Surrogate-model predictions

| formula | method | remark | interface separation energy [J m-2] |
|---|---|---|---|
| Ni<sub>3</sub>S<sub>2</sub>(10-11) [R32]/Ir(100) [Fm-3m] stack | surrogate r²SCAN+rVV10 | - | 3.14 |
| ScTe(10-10) [P6<sub>3</sub>/mmc]/Ca(111) [Fm-3m] stack | surrogate r²SCAN+rVV10 | - | 0.92 |
| KAlF<sub>4</sub>(102) [P4/mbm]/HfZrO<sub>4</sub>(102) [P2<sub>1</sub>] [ferroelectric hafnia (210)] stack | surrogate r²SCAN+rVV10 | - | 0.81 |
| I4/mcm W5Si3(101) on I4/mmm KAgO(101) | surrogate r²SCAN+rVV10 | this method failed a lab check: work of separation | 1.89 |
| TmIn<sub>3</sub>(111) [Pm-3m]/KBr(100) [Fm-3m] stack | surrogate r²SCAN+rVV10 | this method failed a lab check: work of separation | 0.37 |
| Ti(10-10) [P6<sub>3</sub>/mmc]/Co<sub>2</sub>B(211) [I4/mcm] stack | surrogate r²SCAN+rVV10 | - | 5.3 |
| PdGa(111) [P2<sub>1</sub>3]/InSe(0001) [P6<sub>3</sub>/mmc] stack | surrogate r²SCAN+rVV10 | this method failed a lab check: work of separation | 0.97 |
| SrBi<sub>2</sub>Ta<sub>2</sub>O<sub>9</sub>(100) [Cmc2<sub>1</sub>]/SmSI(0001) [R-3m] stack | surrogate r²SCAN+rVV10 | - | 0.27 |
| CoSn(10-10) [P6/mmm]/Ge<sub>2</sub>ON<sub>2</sub>(110) [Cmc2<sub>1</sub>] stack | surrogate r²SCAN+rVV10 | this method failed a lab check: work of separation | 1.95 |
| V<sub>6</sub>C<sub>5</sub>(0001) [P3<sub>1</sub>12]/MgCu<sub>2</sub>(111) [Fd-3m] stack | surrogate r²SCAN+rVV10 | - | 4.08 |
| Sr<sub>3</sub>P<sub>2</sub>O<sub>8</sub>(0001) [R-3m]/LiO(0001) [P6<sub>3</sub>/mmc] stack | surrogate r²SCAN+rVV10 | - | 1.43 |
| InTe(100) [Fm-3m]/Ge(100) [Fd-3m] stack | surrogate r²SCAN+rVV10 | this method failed a lab check: work of separation | 0.97 |